Properties predicted by machine learning for possibly hypothetical materials.

ML-r2SCAN run on BaSr2OsH8 (P42/mmc), (101) surface, from the bulk band edges finished: valence band maximum below the vacuum level = 3.8 eV